To the reader: each result here is what a machine-learned model estimates the named functional would give, not a calculation or measurement. Some random noise has been added.

Going by ML-predicted r²SCAN, the relaxed separation work (lower of the values for leaving the impurity on the film or on the substrate) for the Ru(0001)/C-terminated W2C(110) junction incorporating boron at 3.3 atoms per nm² (remark: not checked against measurements) should be 3.27 J/m^2.
Modelling an interface holding 0.45 ML of sulfur between Ag(111) and baddeleyite-type HfO2(001) (remark: not checked against measurements) with ML-predicted r²SCAN, one finds that the relaxed separation work is about 0.0 J/m^2.
ML-predicted r²SCAN | Au(001) on NiSi(011) with 11.1 atoms/nm² of hydrogen where the two meet (remark: not checked against measurements) | relaxed work of separation | 0.9 J/m^2
With exchange and correlation described by ML-predicted r2SCAN+rVV10, the relaxed work of separation (impurity left on the energetically preferred surface) for a layer of Cu(111) on a substrate of RhSi(001) with nitrogen at an areal density of 8.0 nm^-2 sandwiched between them (remark: this method has passed no lab check, and failed one on pairs that react) is 1.5 J/m^2.
For a system consisting of Ag(111) deposited over a sheet density of 9.8e14 nitrogen atoms per cm² on TaN-terminated Ta2N(11-21) (remark: this method has passed no lab check, and failed one on pairs that react), the ML-predicted r2SCAN+rVV10 interfacial work of separation is 1.0 J/m^2.
The ML-predicted r²SCAN number for the relaxed separation work (lower of the values for leaving the impurity on the film or on the substrate) of W(110) on NbN(110) with chlorine at 1/3 monolayer coverage where the two meet (remark: not checked against measurements) is 0.6 J/m^2.
For the relaxed interfacial work of separation for Nb2O5(111) covered first with 1.4e15 atoms/cm² of chlorine and then with W(110) (remark: not checked against measurements), the ML-predicted r²SCAN value is about 0.1 J/m^2.
